Estimated by a model fitted to DFT

One C atom in place of a host Ca atom adjacent to one Na atom in place of a host Ca atom in α-CaF2 was studied in estimated HSE06 (remark: shallow levels aren't counted), where its transition level above valence band (-1/-3) equals 7.08 eV. Within ML-estimated HSE06, the Sn_Ga-Sr_Ga complex in wurtzite GaN (P63mc) (remark: shallow levels aren't counted) is found to have a +1/0 thermodynamic level (from VBM) of 0.36 eV.